Estimates, from a fitted model

For each compound: ML-estimated energy gap [electron volts]; ML-estimated volume per atom [Å³]; ML-estimated compression modulus [GPa]; ML-estimated total thermal conductivity [W m⁻¹ K⁻¹]
Sr₄Hf₃O₁₀: 5.74, 14.25, 151, 3.09
K₂Nb₄O₁₁: 3.59, 14.59, 91, 2.17
AgMoSb₂Se₆: 1.01, 24.9, 31.9, 0.73
Tl₀.₉Sc₀.₉Sn₀.₁Se₂: 1.00, 25.8, 43.7, 0.91
Sr3PrRhO6: 2.34, 14.63, 121, 1.51
B0.4C0.6: 1.84, 8.10, 188, 46.4
Ge3PO4F3: 5.10, 16.38, 10.8, 2.14
Ba2Gd0.9La0.1InTe5: 1.38, 35.6, 31.7, 0.60
Cd3H14C12O16: 4.30, 10.36, 20.2, 1.69
Ag₂PtO₂: 0.43, 13.77, 110, 2.47
Ca₀.₅₅Zn₀.₄₅O: 4.45, 12.36, 117, 3.69
NdSb₀.₂V₀.₈O₄: 3.35, 14.35, 114, 4.41
K2Er2Sb2Se9: 1.42, 28.3, 28.1, 0.80
Rb2Te3Hg2O12: 2.50, 15.30, 89, 1.53
EuTiCu₂S₄: 1.66, 20.2, 57, 1.25
Gd₂Sc₂Zn₃P₆S₂₄: 2.80, 22.8, 36.8, 1.38
GaTa₃.₉₆O₀.₀₄Se₈ [F4̄3m]: 0.09, 21.5, 90, 1.34
NaAg₃TiSe₄: 1.63, 25.4, 33.1, 0.475
Na3Ta9(SeS8)4: 1.37, 21.7, 32.7, 1.68
Te₀.₉₈Rh₀.₀₂: 0.35, 33.4, 20.0, 1.68
Ag₀.₀₁VCu₀.₉₉S₂: 0.72, 15.71, 96, 1.63
Bi₂NTe₂: 0.05, 27.8, 41.9, 1.01
Sn₂Bi₃AsSe₈: 0.53, 26.9, 43.0, 0.62
ZnPd₀.₉₅Co₀.₀₅Pt₂O₆: 1.58, 11.14, 209, 8.2
PrEuGe2S6: 2.06, 23.2, 48.8, 1.00
Mo₀.₈₂W₀.₁₈Se₁.₈₁S₀.₁₉ [P6̄m2]: 1.59, 19.92, 50, 17.7
CsIn₀.₃₅W₁.₆₅O₆: 3.53, 16.04, 60, 1.47
K2NbAg0.25Cu0.75Se4: 2.16, 29.3, 19.3, 0.84
Tl₀.₅K₀.₅BiTe₂: 0.37, 35.2, 29.5, 0.65
Ag₉InS₁₀SiSn: 1.77, 21.7, 44.1, 0.288
Li2V0.98Nb0.02SiO5: 2.65, 9.98, 100, 3.39
K₂AgBi₀.₀₃Sn₀.₉₇Se₄: 1.71, 29.3, 18.9, 0.52